Estimates, from a fitted model

Columns: ML-estimated band gap [eV]; ML-estimated melting point [kelvin]; ML-estimated formation enthalpy [eV/atom]; ML-estimated bulk modulus [GPa]
Cu3Sb0.6Sn0.4Se4 | 0.51 933 -0.26 61
barium aluminum telluride (Ba7Al4Te13) | 1.95 1314 -1.4 25.9
cesium europium hydride (CsEuH3) | 2.18 863 -0.52 16.5
Mg-Ti-Bi-Pd compound MgTiBi2Pd2 | 0.22 1123 -0.51 89
Na3MoIO4 | 4.11 1015 -2.0 29.2
beryllium tin phosphide (BeSnP2) | 1.63 1393 -0.28 80
calcium lanthanum titanium oxide (Ca0.975La0.025TiO3) | 3.34 2195 -3.5 175
Ba3Er2P4S15.98Se0.02 | 3.26 1264 -1.4 33.5
KCaRe2PO8 | 1.92 1441 -2.3 71
MnSc2S3.3Se0.7 | 2.24 1763 -1.8 78
Cs2Al2P2S7 | 3.36 920 -1.1 15.2
Mn0.02MoSe1.9Te0.1 (P6_3/mmc) | 1.38 1496 -0.74 47.2
rubidium zinc tin sulfide (Rb2ZnSn3S8) | 2.62 984 -0.9 23.1
Hg(PBr6)Br | 2.79 391 -0.46 11.9
ZrSe0.6S1.4 | 1.51 1561 -1.7 38.0
GeS0.4Se0.6 | 1.33 872 -0.32 38.4
N0.2C0.8 | 3.22 1163 0.20 56
KBiSe0.3S1.7 | 1.17 1082 -0.8 36.4
terbium rhodium telluride (Tb7RhTe12) (R-3) | 0.42 1635 -1.4 57
tin aluminum oxide (Sn0.85Al0.15O2) | 4.11 1905 -2.1 217
In2Hg6GeSe11 | 1.09 985 -0.35 36.3
K2Dy2Pt3O10 | 1.75 1671 -1.9 139
lanthanum thallium copper selenide (LaTlCu3Se4) | 1.05 1220 -0.8 52
Ag2CdGeTe4 | 0.73 913 -0.19 42.2